{"formula": "orthorhombic Be4GaPS4", "sg": "Cmc21, #36", "case": "(1 0 0) face", "xc": "ML-r2SCAN", "surface energy [J/m2]": 0.6}
{"formula": "SbS2", "sg": "P-43m", "xc": "ML-r2SCAN", "remark": "without LO-TO splitting", "highest zone-center phonon [cm-1]": 382}
{"formula": "monoclinic Al2Rh4O9", "sg": "C2/m, #12", "case": "F replacing O", "xc": "ML-r²SCAN with HSE06 band edges", "remark": "further charges may be stable", "transition level above valence band (+1/0) [eV]": 2.0}
{"formula": "film of Pd5In3 on GaN(0001)", "xc": "ML-r²SCAN with HSE06 band edges", "remark": "this method failed a lab check", "electron barrier [eV]": 1.1}
{"formula": "hexagonal Co", "sg": "P6/mmm, #191", "case": "dilute Si impurity", "xc": "ML-r2SCAN", "heat of solution from its element [eV]": -1.0}
{"formula": "a-Zn0.83Si0.12Sn0.05O1.17", "xc": "ML-r2SCAN", "remark": "a learned potential made the glass", "static dielectric constant": 12}
{"formula": "tetragonal BeSnP2", "sg": "I-42d, #122", "case": "Sn-on-P antisite defect", "xc": "ML-DD-RSH-CAM", "remark": "further charges may be stable", "transition level above valence band (0/-1) [eV]": 0.9}
{"formula": "Ba3Au", "sg": "Pnma", "case": "(021) surface", "xc": "ML-r2SCAN", "work function [eV]": 2.4}
{"formula": "Sr2AlSbO6", "sg": "Fm-3m", "case": "O migration by the vacancy mechanism, charge: -2, path: the easiest", "xc": "ML-r²SCAN on a learned potential's paths", "migration barrier [eV]": 0.8}
{"formula": "orthorhombic Mg2PN3", "sg": "Cmc21, #36", "xc": "ML-HSE06", "estimated band gap [eV]": 5.2}
{"formula": "Ca3La6Sc2Ga6Sb16", "sg": "P-62m", "xc": "ML-HSE06", "estimated band gap [eV]": 0.0}
{"formula": "orthorhombic Cs2SrF4", "sg": "Cmce, #64", "case": "Ca replacing Cs", "xc": "ML-DD-RSH-CAM", "remark": "further charges may be stable", "transition level above valence band (0/-1) [eV]": 9.3}
{"formula": "tetragonal Tl2CaF4", "sg": "I4/mmm, #139", "xc": "ML-PBE0", "estimated band gap [eV]": 5.5}
{"formula": "Pbca PdSe2(001) on P31c Si3N4(10-10)", "xc": "ML-r²SCAN+rVV10", "remark": "this method failed a lab check", "work of separation [J/m²]": 0.9}
{"formula": "tantalum in palladium at 750 K", "xc": "ML-r2SCAN", "free energy of segregation to grain boundaries [eV]": 0.0}
{"formula": "Br in Cu at 900 K", "xc": "ML-r2SCAN", "free energy of segregation to grain boundaries [eV]": -1.1}